Estimated by a model fitted to DFT

alpha-Al2O3, N on O's site next to P on O's site by ML-predicted HSE06 (remark: shallow levels aren't counted) → transition level below conduction band (-1/-2) 3.77 eV
Cu2O, interstitial Nb atoms with charge 0, cuprite by ML-HSE06 → rate-limiting migration barrier 0.68 eV
bixbyite In2O3 (Ia-3), nearest-neighbor pair of a Na atom at an interstitial site and substitutional Se on the O sublattice by ML-HSE06 → fixed-charge binding energy (q = +7) -1.59 eV
wurtzite ZnO, interstitial Cr next to interstitial Li by ML-predicted HSE06 → energy released by the reaction Cr_i(+2) + Li_i(+1) → Cr_i–Li_i(+3) -0.76 eV